Surrogate-model predictions

ML-HSE06 predicts that Si-site N paired with C-site F in 4H-SiC (remark: shallow levels aren't counted) has an Ec − ε(0/-1) of 0.27 eV.